ZnRu4Al (C2/m); ML-DFT (r2SCAN); estimated energy gap: 0.00 eV
Ru2NbTa6 (C2/m); ML-DFT (r2SCAN); estimated energy gap: 0.00 eV